Crystal  Space group  System  Theory  Result
Ti₃Ni₂Fe₂AlIn₄  R3m, No. 160  (0001) facet  ML-RPBE  DFT-RPBE adsorption energy E_ads of H -0.43 eV
BaZr3Ni6As4P4  Pm  (10-1) surface  ML-RPBE  DFT-RPBE adsorption energy E_ads of H -0.04 eV
In₃SeS₃  R3̄, No. 148  (101̄1) facet  ML-r²SCAN  ΔE_F* (r2SCAN) -0.22 eV
Pr₂Ru₂Co₁₅  R3̄m, No. 166  (101̄1) facet  ML-r²SCAN  ΔE_O* (r2SCAN) -1.38 eV
Pd₂Se₃  Pmmn, No. 59  (0 0 1) facet  ML-r²SCAN  ΔE_C* (r2SCAN) 4.80 eV
LuWN3  Pbcn  (010) surface  ML-r²SCAN  ΔE_S* (r2SCAN) -0.18 eV
RbIr₄GaAl₂Ge  I4mm, No. 107  (1 0 1) facet  ML-RPBE  DFT-RPBE adsorption energy E_ads of O -0.32 eV
Nb4SiC2  Cmcm  (130) surface  ML-RPBE  DFT-RPBE adsorption energy E_ads of Cl -2.04 eV
C₈H₈N₆O₃  P1̄, No. 2  (1̄ 1 1) facet  an ML model of the study of adsorption in HSE06 (starting from r2SCAN's structures)  adsorption energy E_ads of H₂O calculated with the HSE06 hybrid functional -0.46 eV
Cr₃Pt₂N₂  I4/mmm, No. 139  (0 0 1) facet  ML-RPBE  DFT-RPBE adsorption energy E_ads of O 1.47 eV
zinc titanium nitride  P3m1, No. 156  (112̄0) facet  ML-RPBE  RPBE adsorption energy of OH 0.20 eV
YTa2Sn  Cmcm  (011) surface  ML-RPBE  DFT-RPBE adsorption energy E_ads of N -2.39 eV
Ba2Rh5Sn3  Ibam  (010) surface  an ML model of the study of adsorption in HSE06+D4 (starting from r2SCAN's structures)  ΔE_ads(CO) at the HSE06-D4 level -2.61 eV
BaAu₂  I4₁/amd, No. 141  (1 1 0) facet  ML-BEEF-vdW, on RPBE's structures  E_ads of CO (BEEF-vdW) -0.32 eV
ZrTi₂O₆  P4₂/mnm, No. 136  (1 1 0) facet  an ML model of the study of adsorption in HSE06+D4 (starting from r2SCAN's structures)  ΔE_ads(H₂O) at the HSE06-D4 level -1.12 eV
AlRh2Au  P4/mmm  (111) surface  ML-r²SCAN  ΔE_H* (r2SCAN) -0.69 eV